Within ML-r²SCAN+rVV10, rhombohedral Rb<sub>8</sub>H<sub>3</sub>S [R-3m] is found to have a shear elastic modulus of 3.60 GPa.
Within an ML model of the study of adsorption in HSE06 (starting from r²SCAN's structures), an orthorhombic K<sub>2</sub>RhO<sub>3</sub>(100) slab [Immm] is found to have a HSE06 ΔE<sub>ads</sub>(S) of -0.18 eV.
orthorhombic VS<sub>2</sub>Cl [Ima2] was studied in ML-r²SCAN+rVV10, where its predicted band gap equals 0.49 eV.
monoclinic Al<sub>2</sub>Se<sub>2</sub>S [C2/m] was studied in ML-r²SCAN+rVV10, where its m<sub>h</sub>* equals 1.15 m_e.